Surrogate-model predictions

According to ML-predicted r2SCAN+rVV10, Fm-3m CaS(100) on Cmc21 Sr2Nb2O7(010) has a W<sub>sep</sub> of 0.58 J m-2.
At the ML-predicted r2SCAN+rVV10 level, the WC(10-10)/NbRuSb(110) interface (remark: this method failed a lab check: work of separation) shows a W<sub>sep</sub> of 3.88 J m-2.
At the ML-predicted r2SCAN+rVV10 level, the LaBO<sub>3</sub>(101)/ZnP<sub>2</sub>(001) interface shows a W<sub>sep</sub> of 0.96 J m-2.
At the ML-predicted r2SCAN+rVV10 level, ScPO<sub>4</sub>(100) with an Ir(001) overlayer (remark: this method failed a lab check: a work of adhesion's change between two substrates) shows a W<sub>sep</sub> of 0.94 J m-2.